Estimated by a model fitted to DFT

crystal	method	remark	result
film of Pm-3m SrHg (100) on Pm-3m CsCl (110)	estimated r²SCAN+rVV10	this method failed a lab check: work of separation	work of separation per unit area 0.34 J/m²
F-43m SiGe(110) on Fm-3m Rb2Se(110)	estimated r²SCAN+rVV10	-	work of separation per unit area 0.8 J/m²
film of I4/mcm CoSn2 (110) on Pm-3m LiTl (110)	estimated r²SCAN+rVV10	-	work of separation per unit area 1.28 J/m²
Pm-3m PrMg(110) on P63/mmc Zr(10-10)	estimated r²SCAN+rVV10	-	work of separation per unit area 2.28 J/m²
film of Im-3m Na (110) on P63/mmc PdTe (10-10)	estimated r²SCAN+rVV10	-	work of separation per unit area 1.47 J/m²
film of P4/mbm RbAlF4 (100) on Pnma Sr2Si (010)	estimated r²SCAN+rVV10	-	work of separation per unit area 0.64 J/m²
Fm-3m Ca(111) on Pm-3n W(100)	estimated r²SCAN+rVV10	-	work of separation per unit area 2.65 J/m²
film of Pmmn Cu3Ge (001) on P-62m TaN (10-10)	estimated r²SCAN+rVV10	-	work of separation per unit area 2.97 J/m²
film of P4/mmm CoPt (001) on Cmcm ScGe (111)	estimated r²SCAN+rVV10	-	work of separation per unit area 3.83 J/m²
film of R-3m PdCoO2 (0001) on Pbam Ca2SnO4 (010)	estimated r²SCAN+rVV10	this method failed a lab check: work of separation	work of separation per unit area 2.46 J/m²
film of P63/mmc RhTe (10-10) on P63/mmc NiSb (0001)	estimated r²SCAN+rVV10	-	work of separation per unit area 1.76 J/m²
film of Im-3m Nb (100) on I41/amd WB (001)	estimated r²SCAN+rVV10	-	work of separation per unit area 4.72 J/m²
Fm-3m PmPo(100) on P4/mmm NbRu(101)	estimated r²SCAN+rVV10	-	work of separation per unit area 2.36 J/m²
Fm-3m Cu(100) on P63/mmc Sr(10-11)	estimated r²SCAN+rVV10	-	work of separation per unit area 1.86 J/m²
P-3m1 SnSe2(0001) on Fm-3m LiBr(100)	estimated r²SCAN+rVV10	-	work of separation per unit area 0.19 J/m²
film of P4/mmm FePd (101) on Cmcm InVO4 (010)	estimated r²SCAN+rVV10	this method failed a lab check: work of separation	work of separation per unit area 1.54 J/m²
P6/mmm NbB2(0001) on R-3m Ti5Al2C3(0001)	estimated r²SCAN+rVV10	-	work of separation per unit area 7.45 J/m²
film of P-3m1 AgScSe2 (0001) on Pnma SrZnO2 (100)	estimated r²SCAN+rVV10	-	work of separation per unit area 1.04 J/m²
R-3m SrZrN2(10-14) on F-43m CdS(110)	estimated r²SCAN+rVV10	-	work of separation per unit area 0.81 J/m²
film of Cmcm TaB (111) on C2/m Y2Si2O7 (010)	estimated r²SCAN+rVV10	this method failed a lab check: work of separation	work of separation per unit area 1.67 J/m²
film of I4/mmm Pt2Si (101) on Pm-3m BaZrO3 (110)	estimated r²SCAN+rVV10	this method failed a lab check: work of separation	work of separation per unit area 1.28 J/m²
film of Fd-3m YIr2 (111) on I41/amd Sn (110)	estimated r²SCAN+rVV10	-	work of separation per unit area 2.89 J/m²
film of Fm-3m Co (100) on Pnma MoO3 (100)	estimated r²SCAN+rVV10	this method failed a lab check: work of separation	work of separation per unit area 1.49 J/m²
film of Pm-3m HfRu (110) on I41/amd GdVO4 (100)	estimated r²SCAN+rVV10	this method failed a lab check: work of separation	work of separation per unit area 2.01 J/m²
film of Ni (001) on YOF (0001) (rhombohedral oxyfluoride structure)	estimated r²SCAN+rVV10	this method failed a lab check: a work of adhesion's change between two substrates	interface separation energy 0.67 J/m²
film of P21/c TlAsS2 (001) on Fm-3m GeTe (100)	estimated r²SCAN+rVV10	-	work of separation per unit area 0.33 J/m²
film of C2/m CoGe (001) on Fd-3m Ti2C (111)	estimated r²SCAN+rVV10	-	work of separation per unit area 4.49 J/m²
film of P63/mmc Lu (10-11) on I-42m Cu2CdGeTe4 (001)	estimated r²SCAN+rVV10	this method failed a lab check: work of separation	work of separation per unit area 2.47 J/m²
film of Fd-3m C (100) on Fm-3m NiO (100)	estimated r²SCAN+rVV10	-	work of separation per unit area 1.93 J/m²
film of I-42m V3S (100) on Pm-3m Ca3PN (100)	estimated r²SCAN+rVV10	this method failed a lab check: work of separation	work of separation per unit area 2.27 J/m²
film of Fm-3m Li2O (111) on P63mc BeO (0001)B	estimated r²SCAN+rVV10	-	work of separation per unit area 2.11 J/m²
film of P-3m1 SrMg2Bi2 (10-11) on Pbca ZnAs (010)	estimated r²SCAN+rVV10	-	work of separation per unit area 0.88 J/m²